Estimates for ideal, clean interfaces

1. I41/amd WB(001) on Fm-3m LaSb(100): ML-predicted r²SCAN+rVV10 work of separation (WoS) 1.8 J/m^2
2. P63/mmc NiAs(10-10) on Fm-3m BaF2(110): ML-predicted r²SCAN+rVV10 (remark: this method failed a lab check: work of separation) work of separation (WoS) 0.25 J/m^2
3. HoTl(111)/WSi2(110) interface: ML-predicted r²SCAN+rVV10 work of separation (WoS) 2.69 J/m^2
4. ScAl3(100)/FeB(210) interface: ML-predicted r²SCAN+rVV10 work of separation (WoS) 3.25 J/m^2
5. I41md TaAs(103) on I4/mcm Mo5Si3(100): ML-predicted r²SCAN+rVV10 work of separation (WoS) 3.17 J/m^2
6. Immm Nb3B4(001) on P63/mmc Nb2AlC(0001): ML-predicted r²SCAN+rVV10 work of separation (WoS) 4.7 J/m^2
7. Im-3m Li(111) on R-3m KLaS2(10-14): ML-predicted r²SCAN+rVV10 (remark: this method failed a lab check: work of separation) work of separation (WoS) 0.62 J/m^2
8. Pm-3m Cu3Au(100) on Pnna GeAsSe(001): ML-predicted r²SCAN+rVV10 (remark: this method failed a lab check: work of separation) work of separation (WoS) 1.07 J/m^2
9. Pd3Sn(111)/Ag(111) interface: ML-predicted r²SCAN+rVV10 work of separation (WoS) 2.61 J/m^2
10. Ta2C(01-11)/IrSi(011) interface: ML-predicted r²SCAN+rVV10 work of separation (WoS) 3.62 J/m^2
11. Im-3m Mo(100) on Pm-3m HoTl(111): ML-predicted r²SCAN+rVV10 work of separation (WoS) 3.23 J/m^2
12. CoPt(001)/Cu2ZnGeS4(001) interface: ML-predicted r²SCAN+rVV10 (remark: this method failed a lab check: work of separation) work of separation (WoS) 2.36 J/m^2
13. FePt(001)/Cu2SnTe3(101) interface: ML-predicted r²SCAN+rVV10 work of separation (WoS) 2.64 J/m^2
14. HoNiSb(110)/YNiBi(110) interface: ML-predicted r²SCAN+rVV10 work of separation (WoS) 2.74 J/m^2
15. VRh3(100)/Pb(100) interface: ML-predicted r²SCAN+rVV10 work of separation (WoS) 2.62 J/m^2
16. V3Sb(110)/ZrC(100) interface: ML-predicted r²SCAN+rVV10 work of separation (WoS) 3.7 J/m^2